Surrogate-model predictions

- half-Heusler ZrCoBi(110) covered by zinc-blende zinc telluride (100): estimated r2SCAN+rVV10 work of separation 1.02 J/m2